# Properties predicted by machine learning for real and hypothetical materials

Calculations on amorphous SiO2/HfO2 with a mixed-oxide dipole layer (50% Ba, 50% W) with ML-r2SCAN (remark: a learned potential made the glass; this method failed a lab check; the HfO2 is largely crystalline) yield a threshold voltage shift ΔVth of -0.815 V.
With ML-r2SCAN, we obtain for amorphous SiO2/HfO2 with a mixed-oxide dipole layer (50% Ag, 50% Ge) (remark: a learned potential made the glass; this method failed a lab check; the HfO2 is largely crystalline) a threshold voltage shift ΔVth of -0.710 V.